## amorphous B41Al35Si24 oxide
ML-r2SCAN with HSE06's shift results
remark: a learned potential made the glass; this method failed a lab check
predicted Tauc gap: 6.96 eV

## amorphous K68Mo32 oxide
ML-r2SCAN with HSE06's shift results
remark: a learned potential made the glass; this method failed a lab check
predicted Tauc gap: 4.35 eV